All values below are estimates from a machine-learned model of what the named method would give, not calculations or measurements. Some random noise has been added.

The ML-predicted DFT-HSE06 binding energy of the complex (energy cost of separating the pair) for neutral defects for a complex of substitutional Co and substitutional S in Si-I is 2.19 eV.
For Hf on Si's site next to interstitial Nb in diamond cubic Si (Fd-3m), the binding energy for neutral pair from neutral constituents (positive means attraction) at the ML-predicted DFT-HSE06 level of theory is 1.49 eV.
With the ML-predicted DFT-HSE06 functional, the interstitial-to-cluster binding energy for diamond-cubic Ge (Fd-3m) containing the Ti interstitial attached to the Se4V cluster (remark: all defects neutral) works out to about 1.8 eV.
Applied to a complex of an indium atom occupying a germanium lattice site and interstitial ruthenium in zincblende SiGe (long-range-ordered alloy), ML-predicted DFT-HSE06 gives the binding energy E<sub>b</sub> (neutral pair from neutral constituents, isolated defects minus complex) as 1.2 eV.
Within ML-predicted DFT-HSE06, the interstitial trapping energy (energy before capture minus energy after, neutral charge states throughout) for germanium containing an interstitial Cl atom attached to the vacancy-centred P4V cluster comes to 2.35 eV.
As for a defect pair of interstitial scandium and interstitial copper in zinc-blende Si$_{0.5}$Ge$_{0.5}$ (ordered mixed crystal), the binding energy E$_{b}$ (energy cost of separating the pair) for neutral defects with ML-predicted DFT-HSE06 comes out at about 0.93 eV.
Question: For a Co-for-Si substitution complexed with a Sr-for-Si substitution in zinc-blende Si0.5Ge0.5 (an ordered alloy), what is the Eb (energy released on pairing) for neutral pair from neutral constituents in ML-predicted DFT-HSE06? Answer: 1.04 eV.
The entry for a Cr_Ge-Feᵢ pair in zinc-blende Si₀.₅Ge₀.₅ (F4̄3m, cubic, an ordered alloy) records the ML-predicted DFT-HSE06 E_bind for neutral pair from neutral constituents (positive if bound) as 2.0 eV.
In this work, the binding energy (neutral pair from neutral constituents, > 0 is attractive) for a copper–sodium defect pair (Cu_Ge–Na_i) in zinc-blende Si0.5Ge0.5 (atomically ordered alloy) at the ML-predicted DFT-HSE06 level is 1.3 eV.
Modelling Ag at an interstitial site added to a vacancy with one S on neighbouring lattice sites in α-germanium with ML-predicted DFT-HSE06, one finds that the trapping energy (energy released when the neutral cluster binds one more neutral interstitial) is about 3.5 eV.
The ML-predicted DFT-HSE06 attachment energy (one extra neutral interstitial joining a neutral cluster, positive if bound) for the defect in Si-I made by adding a single Ni interstitial to a dopant-vacancy complex of composition SV is 3.0 eV.
